{"compound": "CdLiPS4", "space_group": "I-4, No. 82", "method": "ML-r2SCAN meta-GGA", "effective LO phonon energy ħω_LO [meV]": 30.7}
{"compound": "ZrInCuS3", "space_group": "Cmcm, No. 63", "method": "ML-r2SCAN meta-GGA", "effective LO phonon energy ħω_LO [meV]": 23.8}
{"compound": "In3LaAs4", "space_group": "P-43m", "method": "ML-r2SCAN meta-GGA", "effective LO phonon energy ħω_LO [meV]": 23.8}
{"compound": "TaNdBa2O6", "space_group": "P21/c, No. 14", "method": "ML-r2SCAN meta-GGA", "effective LO phonon energy ħω_LO [meV]": 64.2}
{"compound": "strontium pyroantimonate", "space_group": "Fd-3m, No. 227", "method": "ML-r2SCAN meta-GGA", "effective LO phonon energy ħω_LO [meV]": 63.9}
{"compound": "Mg2SeS", "space_group": "P-4m2, No. 115", "method": "ML-r2SCAN meta-GGA", "effective LO phonon energy ħω_LO [meV]": 47.4}
{"compound": "CdNi3O4", "space_group": "P3m1", "method": "ML-r2SCAN meta-GGA", "effective LO phonon energy ħω_LO [meV]": 59.5}
{"compound": "Al2SbP", "space_group": "I-42d, No. 122", "method": "ML-r²SCAN+rVV10 and r²SCAN", "effective LO phonon energy ħω_LO [meV]": 51.8}